## a-DyInO<sub>3</sub>/GaN stack
ML-r2SCAN with hybrid band edges results
remark: a learned potential made the glass; this method failed a lab check; 4f levels left out
electron injection barrier: -0.52 eV

## amorphous Sc1O1.29N0.14 on InGaAs2
ML-r2SCAN with hybrid band edges results
remark: a learned potential made the glass; this method failed a lab check
electron injection barrier: 2.57 eV

## amorphous Si0.8Be0.2O1.8 on Si
ML-r2SCAN with hybrid band edges results
remark: a learned potential made the glass; this method failed a lab check
electron injection barrier: 3.04 eV

## amorphous Al0.5Y0.5O1.29N0.14 on GaP
ML-r2SCAN with hybrid band edges results
remark: a learned potential made the glass; this method failed a lab check
electron injection barrier: 1.44 eV

## a-Ti<sub>0.6</sub>Sc<sub>0.4</sub>O<sub>1.8</sub>/1L-MoTe<sub>2</sub> stack
ML-r2SCAN with hybrid band edges results
remark: a learned potential made the glass; this method failed a lab check
electron injection barrier: 0.52 eV

## a-La<sub>0.5</sub>Sm<sub>0.5</sub>O<sub>1.09</sub>N<sub>0.27</sub>/GaN stack
ML-r2SCAN with hybrid band edges results
remark: a learned potential made the glass; this method failed a lab check; 4f levels left out
electron injection barrier: 0.86 eV

## a-In<sub>0.8</sub>Ta<sub>0.2</sub>O<sub>1.7</sub>/GaN stack
ML-r2SCAN with hybrid band edges results
remark: a learned potential made the glass; this method failed a lab check
electron injection barrier: -0.87 eV

## a-Sm<sub>2</sub>O<sub>3</sub>/4H-SiC stack
ML-r2SCAN with hybrid band edges results
remark: a learned potential made the glass; this method failed a lab check; 4f levels left out
electron injection barrier: -0.41 eV

## a-P<sub>0.6</sub>Ta<sub>0.4</sub>O<sub>2.5</sub>/4H-SiC stack
ML-r2SCAN with hybrid band edges results
remark: a learned potential made the glass; this method failed a lab check
electron injection barrier: 1.96 eV

## a-Ta<sub>0.8</sub>Ti<sub>0.2</sub>O<sub>2.06</sub>N<sub>0.23</sub>/1L-MoTe<sub>2</sub> stack
ML-r2SCAN with hybrid band edges results
remark: a learned potential made the glass; this method failed a lab check
electron injection barrier: 0.25 eV

## a-Si<sub>0.6</sub>Ca<sub>0.4</sub>O<sub>1.6</sub>/4H-SiC stack
ML-r2SCAN with hybrid band edges results
remark: a learned potential made the glass; this method failed a lab check
electron injection barrier: 1.94 eV

## a-B<sub>0.8</sub>Sr<sub>0.2</sub>O<sub>1.4</sub>/4H-SiC stack
ML-r2SCAN with hybrid band edges results
remark: a learned potential made the glass; this method failed a lab check
electron injection barrier: 2.17 eV

## amorphous Ba0.7Sc0.3O1.15 on monolayer WS2
ML-r2SCAN with hybrid band edges results
remark: a learned potential made the glass; this method failed a lab check
electron injection barrier: 3.03 eV

## amorphous Pr0.5Be0.5O1.07N0.12 on GaN
ML-r2SCAN with hybrid band edges results
remark: a learned potential made the glass; this method failed a lab check; 4f levels left out
electron injection barrier: 1.58 eV

## a-Y<sub>0.9</sub>Hf<sub>0.1</sub>O<sub>1.13</sub>N<sub>0.28</sub>/1L-MoS<sub>2</sub> stack
ML-r2SCAN with hybrid band edges results
remark: a learned potential made the glass; this method failed a lab check
electron injection barrier: 2.87 eV

## a-Ga<sub>0.7</sub>La<sub>0.3</sub>O<sub>0.91</sub>N<sub>0.39</sub>/GaN stack
ML-r2SCAN with hybrid band edges results
remark: a learned potential made the glass; this method failed a lab check
electron injection barrier: 0.68 eV